These calculated values have been blurred a little, so none is exact

Formula, Case, Theory, Remark, Result
α-Al2O3, Y replacing an Al atom paired with Zr at an Al site, approximate HSE06, -, pair binding energy (Y_Al(0) + Zr_Al(-1) → Y_Al–Zr_Al(-1)) 1.52 eV
monoclinic HfO2, nearest-neighbor pair of scandium replacing a hafnium atom and a La_Hf substitution, approximate HSE06, the host may rearrange around La_Hf–Sc_Hf(+1); a lower state of La_Hf–Sc_Hf(+1) may be missing; the host may rearrange around La_Hf(+2); the host may rearrange around Sc_Hf(+1), binding energy (Fermi level at the host's own trapped hole's level) 1.68 eV